Estimated by a model fitted to DFT

surrogate HSE06 predicts that a complex of Li occupying one Be site and the C_i defect at nearest-neighbour separation in wurtzite BeO (remark: shallow levels aren't counted) has a +1/0 thermodynamic level (from VBM) of 4.01 eV.

ML-predicted HSE06 gives the nearest-neighbour pair of Ge substituting for Hf and the Ge_Hf substitutional defect in Hf0.5Zr0.5O2 in hafnia's polar orthorhombic form, with Hf and Zr in alternate (001) planes (remark: shallow levels aren't counted) a thermodynamic charge transition level (0/-2) from the valence band of 4.19 eV.

estimated HSE06 predicts that substitutional Ge on the Y site and Ga on the O sublattice side by side in bixbyite Y2O3 (remark: shallow levels aren't counted) has an energy of the +4/+2 transition above the valence band top of 2.28 eV.

ML-predicted HSE06 gives the F-on-N substitution in the first coordination shell of the Sn_Ga substitutional defect in α-GaN (remark: shallow levels aren't counted) a transition level above valence band (+3/+1) of 1.44 eV.